| compound | space group | system | method | remark | trap level Et − Ev (+/0) [eV] |
|---|---|---|---|---|---|
| C6CaLa2 | P21/c | Va_{C} center | ML-r²SCAN with HSE06 band edges | further charges may be stable | 1.1 |
| Ba9Hg6In10Sb20 | P1 | Sb_{In} center | ML-r²SCAN+rVV10 with HSE06 band edges | further charges may be stable | 0.3 |
| Pt2RbS3 | R-3m | F_{S} center | ML-r²SCAN with HSE06 band edges | further charges may be stable | 0.9 |
| Ca2N2P2TiZn2 | P21/c | P_{i} center | ML-r²SCAN with HSE06 band edges | further charges may be stable | 0.6 |
| Al3As4Sc | P-43m | Ce_{Sc} center | ML-r²SCAN with HSE06 band edges | further charges may be stable | 0.8 |
| F9Mg2PbRb3 | P-3m1 | Va_{Pb} center | ML-r²SCAN with HSE06 band edges | further charges may be stable | 0.9 |
| BeSnAsP | I212121 | Sb on Sn's site | ML-DFT-HSE06 | further charges may be stable | 1.0 |
| Mg3NiS4 | P-43m | Al_{Mg} center | ML-DD-RSH-CAM | further charges may be stable | 3.4 |